- AuZr on top of a-HfSiO₄: ML-r2SCAN (remark: a learned potential made the glass; this method failed a lab check) EWF 3.99 eV
- crystalline Ta₃HfN₄ on top of a-ZrO₂: ML-r2SCAN (remark: a learned potential made the glass; this method failed a lab check) EWF 4.27 eV